Properties predicted by machine learning for materials that may not exist (not simulated directly)

Q: What does ML-r2SCAN+rVV10 with HSE06 band edges give for a SnO$_{2}$(101)/perovskite CaSnO$_{3}$(001) heterostructure?
A: The CBO (SnO$_{2}$ relative to CaSnO$_{3}$) is -0.80 eV.

Q: What does ML-r2SCAN+rVV10 give for a film of ZnGeP$_{2}$(100) on ZrS$_{3}$(001)?
A: The minimum distance across the interface d$_{min}$ is 2.71 angstrom.

Task: estimate the ML-DFT-r2SCAN result for cubic Al$_{4}$Mo$_{3}$Ti$_{9}$ in Pm$\bar{3}$m.
Answer: root mean square (RMS) electron velocity on the Fermi surface 2.17 ×10⁵ m/s

Task: estimate the ML-DFT-r2SCAN result for hexagonal NbTiMgN$_{3}$ in P6$_{3}$mc.
Answer: vibrational free energy F$_{vib}$ at T = 600 K -6 meV per atom